Every entry in this file is a machine-learned estimate of what the listed functional would return, not a calculated or measured result. Some random noise has been added.

Next is the sulfur interstitial at the interface that Ge (100) forms with a-Zr0.8Sc0.2O1.9 (remark: an idealized interface; a learned potential made the glass), where ML-estimated r2SCAN puts the segregation energy per dopant atom at about -1.56 eV.
ML-estimated HSE06 E_b (positive if bound) for neutral pair from neutral constituents for Bi on O's site next to interstitial Au in anatase TiO2 (I41/amd): about 1.40 eV.
According to ML-estimated r2SCAN+rVV10, the interfacial work of separation for the Ag (001)/W-ended WC (0001) (tungsten carbide structure) interface with nitrogen at a coverage of 0.55 ML (remark: this method has passed no lab check, and failed one on pairs that react) equals 2.0 J/m².
Result for the Re_Si-Cr_i associate in zinc-blende SiGe (modeled as an ordered alloy), ML-estimated HSE06 level, binding energy (positive if they attract) (between neutral defects): 2.01 eV.
The value we adopt for the ML-estimated HSE06 pair binding energy for neutral defects (positive means attraction) of the Ti_{i}–As_{O} complex in rutile (TiO2) is 0.8 eV.
For phosphorus at a site normally held by Ge at the interface that Ge (110) forms with Sr5Ge3 (remark: an idealized interface), ML-estimated r2SCAN gives the segregation energy (negative when the best interface site is more stable than a site inside the semiconductor) as -1.2 eV.
The ML-estimated r2SCAN value of the dopant segregation energy (positive if the dopant prefers the semiconductor interior to every interface site) for the Ge_Si substitutional defect at the junction of Sr and Si (110) (remark: an idealized interface) is about -0.3 eV.
The ML-estimated HSE06 result for the binding energy (> 0 is attractive) for neutral pair from neutral constituents of the P-Mn pair (P$_\text{As}$–Mn$_\text{i}$) in zinc-blende aluminum arsenide (F$\bar{4}$3m, no. 216) is 0.4 eV.
Modelling the boron–gallium complex (Bᵢ–Ga_Ge) in zinc-blende Si₀.₅Ge₀.₅ (an ordered alloy) with ML-estimated HSE06, one finds that the E_bind (neutral defects, positive means attraction) is about 1.4 eV.
